Estimates, from a fitted model

For each compound: ML-estimated maximum zone-centre phonon frequency [cm⁻¹]; ML-estimated atomic volume Ω [Å³ per atom]; ML-estimated bulk modulus B [GPa]; ML-estimated enthalpy of formation [eV per atom]; ML-estimated Debye temperature [K]
LaRh2Si2 (#139) = 383 17.4 119 -1.06 365
InCl3 = 309 27 13.4 -1.40 166
SmSc0.95In0.05O3 = 665 12.7 174 -3.86 509
S2O = 864 22 8.2 -0.54 192
P3Se4 = 459 26 15.5 -0.14 178
BaMn0.89Ti0.11O3 = 682 13.2 113 -2.65 407
AgTe4C = 697 28 23.6 0.21 139
Sr2Y0.0074Yb0.7326Ni0.25Te0.9O6 = 771 13.3 133 -2.73 410
TeSi2 = 528 25 33.6 -0.09 253
Sr2Nd2ZnTeO9 = 704 13.9 132 -2.81 414
La6Al12TcO29 = 925 12.0 145 -3.48 548
Gd2Se3O12 (P21/c) = 951 14.7 56 -1.79 301
NdAs3Cd3 (P63/mmc) = 203 25 57 -0.58 229
CuSe2Br = 220 25 27.7 -0.29 178
Cl1.94P0.06O5 = 1268 15.6 12.6 -0.07 213
Cs2SnI5.6Br0.4 = 176 44 10.5 -1.09 100
NaVNiO4 = 879 11.9 82 -2.08 487
Zn2O = 467 14.0 79 -0.97 291
LaCa3RhO6 (#167) = 622 13.3 126 -2.89 454
Hf3B4 = 762 11.5 224 -0.97 561
Al0.89B0.6Ga1.4 = 651 15.5 87 -0.06 370
Cu3SbTeO3 (R3m) = 535 15.8 63 -0.75 235
LiCuO2 = 639 9.6 70 -1.30 459
Rb2HLuBr6 = 625 33 14.2 -1.85 131
CaIr0.2Pt0.8O3 = 669 11.5 159 -1.81 377
SrH2CClO3 = 3212 12.4 38.8 -1.81 341
YFe3Bi4O12 = 665 13.2 104 -1.78 325
Sc2Se3 = 284 24 56 -1.91 297
Si0.95Ge0.05O2 = 1185 12.9 43.5 -3.08 568
BiRhO = 431 16.1 145 -0.74 272
Eu0.85Ba0.15Te = 129 36 37.7 -1.95 180
NbGeAs (#129) = 297 16.8 154 -0.56 423